Estimated by a model fitted to DFT

Q: What does ML-hybrid DFT (HSE06) give for the Li_Al–Li_i center in theta-aluminium oxide (remark: shallow levels aren't counted)?
A: The trap level Et − Ev (+/0) is 0.59 eV.

Task: estimate the estimated hybrid DFT (HSE06) result for the C_i–H_i center in monoclinic hafnium dioxide (remark: shallow levels aren't counted).
Answer: trap level Et − Ev (+/-) 3.12 eV